Estimates, from a fitted model

# ML-estimated bandgap [electron-volts]; ML-estimated modulus of rigidity [GPa]; ML-estimated Debye temperature [K]
TaSmSr2O6 is 4.4, 71, 411
Sr2ZrO4 is 5.2, 69, 487
Na2CdSi2S6 is 3.3, 13.5, 254
MnB2O4 is 5.5, 86, 759
Li0.1Na0.9AsSe2 is 1.7, 11.1, 188
BaCu2Ge0.5Sn0.5Se4 is 1.6, 21.5, 225
Al6N8O49 is 4.5, 10.7, 298
Ba0.71Ca1.29ZnWO6 is 3.6, 63, 394